Estimates, from a fitted model

compound | ML-estimated enthalpy of formation from the elements [eV/atom]
P63/mmc SbCu = -0.04
KHoSe2 = -2.0
Ga4N3 = -0.55
Cu12Se4S13 = -0.20
Al1.69Ga0.31O3 = -3.3
Na2H2TeO5 = -1.5
La4Sn3 = -0.9
Ca2CuF6 = -3.4
Pt8P21 = -0.62
Si2Br2O = -1.1
GdH9C15ClO13 = -0.78
CsFeTe2O8 = -1.4
Dy4Hg3 = -0.51
LaYCd3P4 = -0.9
Li6Fe2SnN4 = -0.53
K2OsGe3Br12 = -0.9
Na0.2Li0.8CNO = -1.1
RbHgCl3 = -1.4
Fm-3m Zn6H = -0.03
Y5N3 = -1.5
Rb2LaCoCl7 = -2.1
Ba2Ga4Co6Ge3O20 = -2.0
Ge2Au = 0.01
Ru6O11 = -1.1